According to ML-r²SCAN shifted to the HSE06 gap, tetragonal CuGaAlAc2S7 [I-4, no. 82] has a refractive index at 589 nm (along c) of 2.2.
At the ML-r²SCAN shifted to the HSE06 gap level, monoclinic WTaCa2O6 [P21/c, no. 14] shows a refractive index at 589 nm (along c) of 2.8.
According to ML-r²SCAN shifted to the HSE06 gap, orthorhombic PuLa3O4Cl4 [Pmm2, no. 25] has a refractive index at 589 nm (along c) of 1.9.
At the ML-r²SCAN+rVV10 shifted to the HSE06 gap level, SrMnSbTe3 [P21/m] shows a refractive index at 589 nm (along c) of 3.9.
According to ML-r²SCAN shifted to the HSE06 gap, BaPbCaZrO6 [P21] has a refractive index at 589 nm (along c) of 2.1.
According to ML-r²SCAN+rVV10 shifted to the HSE06 gap, orthorhombic SnCdAsP [I212121, no. 24] has a refractive index at 589 nm (along c) of 4.0.
According to ML-r²SCAN+rVV10 shifted to the HSE06 gap, orthorhombic ZrNF [Pmmn, no. 59] has a refractive index at 589 nm (along c) of 2.0.
At the ML-r²SCAN+U shifted to the HSE06 gap level, monoclinic TaYAc2O6 [C2/m, no. 12] shows a refractive index at 589 nm (along c) of 2.4.